Output of a DFT surrogate for materials that may not exist (not first-principles results)

[ML-HSE06] Si3As2Se3 [P1, #1]: estimated band gap = 1.94 eV
[ML-HSE06] KTP-type thallium titanyl phosphate: estimated band gap = 4.04 eV
[ML-PBE0] ordered Cs2.25Rb0.75B6O10Br [R3m, #160]: estimated band gap = 6.67 eV
[ML-DD-r2SCANH with spin-orbit coupling] Mg2HfSnP4 [I-4, #82]: estimated band gap = 2.34 eV
[ML-HSEsol] Cu2SnSeTe2 [Cc, #9]: estimated band gap = 0.37 eV
[ML-HSE06] Cu8Cl3O2F9 [P1]: estimated band gap = 3.22 eV
[ML-HSE06] MgSnSi [P2_1/m, #11]: estimated band gap = 0.00 eV
[ML-HSE06] Cs2Na2CoP2 [R-3m, #166]: estimated band gap = 1.54 eV